These calculated values have been blurred a little, so none is exact.

Our approximate r²SCAN (VASP, on a learned potential's structure, cutoff ev: 450, mesh ang: 32, semicore: True) estimate of the segregation energy per point defect for a Σ9(114) grain boundary in Mo, second form, with its roomy atom taken out and its tight atom taken out is -3.49 eV.
With the approximate r²SCAN (Ansatz, on a learned potential's structure, mesh ang: 32) functional, the segregation energy per point defect for a Σ11(332) Mo GB with O inserted interstitially at position 2 works out to -2.5 eV.
The approximate r2SCAN prediction for the segregation energy per point defect of a Σ27(115) grain boundary in Cu with C in hole 1 and S for its roomy atom and its tight atom taken out is -0.64 eV.
The segregation energy per point defect that approximate r²SCAN (Ansatz, relaxing) assigns to a Σ27(115) grain boundary in Rh with F in hole 1 and Cl for its roomy atom is -2.50 eV.
Based on approximate LDA (Quantum ESPRESSO, on a learned potential's structure, mesh ang: 32), the segregation energy per point defect for a Σ3(111) grain boundary in Mo with S in hole 1 is estimated at about -1.6 eV.
Next is a Σ11(113) grain boundary in Rh with H in hole 1, where approximate r²SCAN (VASP, on a learned potential's structure, coarse mesh) puts the segregation energy per point defect at about -0.19 eV.
Evaluating the segregation energy per point defect for a Σ7(123) grain boundary in W with F in hole 1 with approximate r2SCAN gives -3.8 eV.
As for a Σ9(221) GB in iridium containing a monovacancy at the large-volume site, the segregation energy per point defect with approximate r²SCAN (Ansatz, on a learned potential's structure, mesh ang: 24) comes out at about -1.65 eV.
Modelling a Σ9(114) grain boundary in Cu with C in hole 1 with approximate LDA (VASP, on a learned potential's structure), one finds that the segregation energy per point defect is -0.51 eV.
Approximate r²SCAN (VASP, on a learned potential's structure, cutoff ev: 450, mesh ang: 32) | a 3-fold supercell of the Σ11(113) copper boundary with S on the compressed lattice site and C at both the expanded lattice site and interstitial position 1 | segregation energy per point defect | about -0.87 eV
